Surrogate-model predictions

Cu2O (space group Pn-3m), Fe migration by the interstitial mechanism, cuprite, charge +3 by estimated HSE → migration barrier 0.65 eV
HfZrO4 (space group Pc), La on Zr's site next to O on Hf's site, an ordered alloy by ML-HSE → binding energy (positive if bound) for (La_Zr–O_Hf) (q = -4) from La_Zr (q = -1) + O_Hf (q = -3) 0.63 eV
InGaZnO4 (space group P2/m), vacancy–calcium complex (VZn–CaGa), ordered alloy by ML-estimated HSE → binding energy (positive if bound) for neutral pair from neutral constituents 1.85 eV
baddeleyite (ZrO2), oxygen–gallium complex (O_i–Ga_Zr) by estimated HSE (remark: shallow levels aren't counted) → acceptor ionization energy (0/-1) 1.46 eV
bixbyite Sc2O3, hydrogen–carbon complex (H_i–C_O) by ML-predicted HSE → binding energy (positive if bound) for (C_O–H_i) (q = +7) from C_O (q = +6) + H_i (q = +1) -1.5 eV
2H-WSe2 (space group P6_3/mmc), defect pair of interstitial vanadium and titanium incorporated on the tungsten sublattice by ML-predicted HSE → binding energy (positive if bound) for Fermi energy at the valence band edge 1.13 eV
Si-I, zinc–antimony complex (ZnSi–SbSi) by estimated HSE → binding energy (positive if bound) for (Sb_Si–Zn_Si) (q = -1) from Sb_Si (q = +1) + Zn_Si (q = -2) 1.2 eV
zinc-blende GaAs, lithium–sulfur complex (Li_i–S_As) by estimated HSE → binding energy (positive if bound) for Fermi energy at the conduction band edge -0.03 eV
4H-SiC (space group P6_3mc), nickel–arsenic complex (Ni_i–As_C) by ML-estimated HSE → binding energy (positive if bound) for (As_C–Ni_i) (q = 0) from As_C (q = +1) + Ni_i (q = -1) 0.7 eV
beta-Ga2O3, hafnium–barium complex (HfGa–BaGa) by ML-predicted HSE → binding energy (positive if bound) for (Ba_Ga–Hf_Ga) (q = 0) from Ba_Ga (q = -1) + Hf_Ga (q = +1) 0.53 eV
zinc-blende SiGe (space group F-43m), oxygen–oxygen complex (OSi–OGe), ordered alloy by ML-estimated HSE → binding energy (positive if bound) for neutral pair from neutral constituents 2.37 eV
C (space group Fd-3m), vacancy–chlorine complex (VC–ClC) by estimated HSE → binding energy (positive if bound) for (Cl_C–Vac_C) (q = +1) from Cl_C (q = +2) + Vac_C (q = -1) 9.03 eV
rhombohedral LaAlO3 (space group R-3c), Sc_i diffusion, +1 charge state by ML-estimated HSE → migration barrier 1.49 eV
3C-GaP, copper–indium complex (Cu_i–In_Ga) by ML-predicted HSE (remark: shallow levels aren't counted) → (+1/-1) CTL below the CBM 0.31 eV
WS2 (space group P63/mmc), Be migration by the interstitial mechanism, bulk 2H, charge +2 by ML-predicted HSE → migration barrier 0.63 eV
monoclinic HfO2 (space group P2_1/c), nitrogen–tellurium complex (N_i–Te_O) by ML-HSE (remark: shallow levels aren't counted) → (+4/+3) CTL above the VBM 1.15 eV
alpha-Al2O3 (space group R-3c), yttrium–iron complex (YAl–FeAl) by estimated HSE (remark: shallow levels aren't counted) → acceptor ionization energy (0/-1) 4.2 eV
wurtzite GaN, yttrium–silicon complex (YGa–SiN) by ML-estimated HSE → binding energy (positive if bound) for (Si_N–Y_Ga) (q = 0) from Si_N (q = 0) + Y_Ga (q = 0) -0.05 eV
c-BAs, chlorine–silver complex (ClAs–AgB) by estimated HSE → binding energy (positive if bound) for (Ag_B–Cl_As) (q = 0) from Ag_B (q = -1) + Cl_As (q = +1) 2.6 eV
α-Ge, lithium–sulfur complex (Li_i–S_Ge) by surrogate HSE (remark: shallow levels aren't counted) → (+1/-1) CTL above the VBM 0.73 eV
cubic ZnS, hafnium–fluorine complex (HfZn–FS) by ML-predicted HSE → binding energy (positive if bound) for Fermi energy at mid-gap -0.35 eV
bixbyite In2O3 (space group Ia-3), germanium–chlorine complex (GeIn–ClO) by ML-estimated HSE → binding energy (positive if bound) for (Cl_O–Ge_In) (q = +2) from Cl_O (q = +1) + Ge_In (q = +1) -0.34 eV
α-quartz GeO2 (space group P3_121), phosphorus–gallium complex (PGe–GaO) by ML-predicted HSE (remark: shallow levels aren't counted) → (0/-2) CTL above the VBM 5.35 eV
wurtzite AlN, vacancy–tin complex (VN–SnAl) by surrogate HSE → binding energy (positive if bound) for (Sn_Al–Vac_N) (q = -3) from Sn_Al (q = -1) + Vac_N (q = -2) 2.97 eV